Surrogate-model predictions

Crystal & System & Method & Remark & +3/+2 transition level relative to the CBM (downward) [eV] \\
\hline
alpha-Al2O3 & cobalt interstitial beside calcium on the aluminum site & ML-predicted HSE06 & shallow levels aren't counted & 7.98 \\